amorphous Si41Ti35Zr24 oxide / ML-r2SCAN (remark: a learned potential made the glass) / static dielectric constant 12